Task: estimate the ML-r2SCAN result for Dy2BeSnB2O9 [R3, No. 146] (300 K).
Answer: thermal diffusivity α (lattice only) 1.39 mm²/s